Estimated by a model fitted to DFT

surrogate HSE06 predicts that N occupying one O site in the first coordination shell of the Sc_Al substitutional defect in θ-Al2O3 has a binding energy with pair and constituents neutral of -0.09 eV.